Estimated by a model fitted to DFT

{"compound": "polar orthorhombic HfO2", "system": "lanthanum on the hafnium site paired with a missing hafnium atom", "method": "ML-predicted HSE06", "binding energy (positive if they attract) (La_Hf(-1) + v_Hf(-2) → La_Hf–v_Hf(-3)) [eV]": 0.44}